Estimated by a model fitted to DFT

Compound; Theory; Remark; Work per unit area to separate the interface into two free surfaces [J m-2]
hexagonal ZrNi₃(101̄0)/hexagonal Zr(0001) junction; ML-estimated r2SCAN+rVV10; -; 4.5
Nowotny–Juza LiZnP(110)/tetragonal PbTiO₃(210) junction; ML-estimated r2SCAN+rVV10; -; 1.1
orthorhombic V₂B₃(111)/cubic TiN(100) junction; ML-estimated r2SCAN+rVV10; -; 2.5
P63/mmc Pt2Si3(0001) on Pnma Pt3Ge2(101); ML-estimated r2SCAN+rVV10; -; 2.2
I4/mcm CuAl2(211) on F-43m CdTe(110); ML-estimated r2SCAN+rVV10; this method failed a lab check: work of separation; 0.8
tetragonal SnF₄(001)/defect chalcopyrite ZnAl₂Te₄(100) junction; ML-estimated r2SCAN+rVV10; -; 0.7
fluorite-type PtIn₂(111)/cubic Co₂MnGa(110) junction; ML-estimated r2SCAN+rVV10; -; 2.3
A15 Cr₃Si(111)/4H SiC(0001)A junction; ML-estimated r2SCAN+rVV10; this method failed a lab check: work of separation; 5.3
orthorhombic Fe₃Al₂Si₄(001)/monoclinic CoGe(100) junction; ML-estimated r2SCAN+rVV10; -; 3.3
cubic TaC(100)/CaF2-type NiSi₂(111) junction; ML-estimated r2SCAN+rVV10; -; 2.2
Pm-3m HoRh(110) on Pnma Co2Si(100); ML-estimated r2SCAN+rVV10; -; 3.8
face-centered cubic Pb(111)/high-temperature BaGeO₃(001) junction; ML-estimated r2SCAN+rVV10; this method failed a lab check: work of separation; 0.5